ML-DFT-r2SCAN gives yttrium oxytungstate (P42/mnm) a Young modulus of 194 GPa.

ML-r2SCAN+rVV10 gives CoBSe4 (Pmm2) a Fermi-level spin polarization of 34 %.

ML-r2SCAN+rVV10 predicts that Y2Cu4Ga3Sn (P-4m2) has a R at λ = 550 nm of 50.5 %.

ML-DFT-r2SCAN predicts that YAlNi14 (P4/mmm) has an interband contribution to ε_2 at 1.5 eV of 30.9.

ML-DFT-r2SCAN gives Mn2BiFe3 (P-3m1) a ρ_0λ product of 17.2 ×10⁻¹⁶ Ω m².

ML-r2SCAN+rVV10 shifted to the HSE06 gap gives As10H10ClN3O2S (Cc) a zero-frequency electronic refractive index of 2.19.

ML-DFT-r2SCAN predicts that Cd2SnSiP4 (I-4) has a Debye temperature from the mean lattice vibrational frequency of 445 K.

ML-DFT-r2SCAN gives Sc4RuGa2 (C2/m) a spectral extent of optical hyperbolicity of 0.000 eV.